Machine-learning estimates, not calculations

Calculations on In on the C sublattice with a single In atom replacing C as its nearest neighbour in cubic diamond (C) with ML-HSE06 yield an energy lowering upon pairing, In_C(-1) + In_C(0) → In_C–In_C(-1) of 0.95 eV.